Crystal & Theory & Remark & Mass density (ρ) [g/cm3] \\
\hline
amorphous Fe76Co11B13 & ML-DFT-r2SCAN & a learned potential made the glass & 7.58 \\
amorphous boron aluminum silicon phosphorus oxide (Al/(B+Al+Si+P) = 0.24, Si/(B+Al+Si+P) = 0.18, P/(B+Al+Si+P) = 0.12) & ML-r²SCAN+rVV10 & a learned potential made the glass & 2.16 \\